Surrogate-model predictions

[ML-r2SCAN+rVV10] P6̄2m TaN (112̄0)/Fm3̄m VN (100) stack: work of separation (WoS) = 2.91 J m⁻²
[ML-r2SCAN+rVV10] Pm3̄m NdHg (100)/Fm3̄m HfB₁₂ (100) stack: work of separation (WoS) = 3.91 J m⁻²